Rough figures, taken from calculations and perturbed at random

[approximate HSE06] ZrHfO4 (Pc, #7), Si-on-Hf substitution adjacent to an O vacancy, an ordered alloy: binding energy (positive if they attract) (Si_Hf(0) + v_O(+2) → Si_Hf–v_O(+2)) = 1.68 eV